A fitted model's guesses (not first-principles results)

Within ML-r²SCAN, La6Ge3SeTe2 (space group C2/m) is found to have a rigidity modulus of 33.6 GPa. Within ML-r²SCAN+rVV10, a-Sn0.75In0.13Ga0.12O1.875 (remark: a learned potential made the glass) is found to have a density (d) of 6.52 g/cc. Within ML-r²SCAN, CaSc2O4 (space group #74) is found to have a ΔH_f of -3.64 eV/atom. The (110) surface of Ra2ZrOF6 (space group Cc) was studied in ML-r²SCAN+U+rVV10, where its surface energy σ equals 0.63 J/m². Within ML-r²SCAN, LiAl5O8(100) (space group #216) is found to have an ionization potential of 6.06 eV. Within ML-HSE06+D3, a neutral missing tellurium atom (v_Te) in LuSTe3 (space group #14) (μ_Te at the Te-rich limit) is found to have a formation energy E_f of 0.34 eV. BiAl3Te3 (space group #8) was studied in ML-r²SCAN+rVV10, where its electron effective mass equals 0.33 m_0. Within ML-r²SCAN+rVV10, NiZrS3 (space group #62) is found to have an estimated energy band gap of 0.41 eV.